Machine-learning estimates, not calculations

α-Al2O3, nearest-neighbor V_Al–Be_i pair | ML-predicted DFT-HSE06 (remark: shallow levels aren't counted) | trap level Et − Ev (1−/3−): 7.65 eV
zinc-blende GaSb (F-43m), Cl on Sb's site next to interstitial Mn | ML-estimated DFT-HSE06 | complex binding energy for EF at midgap (energy cost of separating the pair): 0.74 eV
CuAu-I ordered InGaAs2 (P-4m2), In on As's site next to N on As's site, an ordered alloy | ML-predicted DFT-HSE06 | complex binding energy for (In_As–N_As)′ from In_As′ + N_As^{×} (energy cost of separating the pair): 0.4 eV
m-ZrO2, nearest-neighbor Ta_Zr–Ta_Zr pair | ML-DFT-HSE06 | complex binding energy for EF at the CBM (energy cost of separating the pair): 0.18 eV
C (Fd-3m), vacancy of C next to interstitial K | ML-DFT-HSE06 | complex binding energy for (V_C–K_i)^{•} from V_C^{×} + K_i^{•} (energy cost of separating the pair): 3.37 eV
cubic ZnS, nearest-neighbor C_S–Mn_i pair | estimated DFT-HSE06 | complex binding energy for (C_S–Mn_i)^{•} from C_S^{×} + Mn_i^{•} (energy cost of separating the pair): 2.56 eV
bixbyite In2O3 (Ia-3, No. 206), nearest-neighbor Ga_In–N_i pair | ML-estimated DFT-HSE06 | complex binding energy for (Ga_In–N_i)′ from Ga_In^{×} + N_i′ (energy cost of separating the pair): 0.28 eV
rock-salt MgO, nearest-neighbor Hf_Mg–Cl_i pair | surrogate DFT-HSE06 | complex binding energy for (Hf_Mg–Cl_i)′ from Hf_Mg^{×} + Cl_i′ (energy cost of separating the pair): 0.76 eV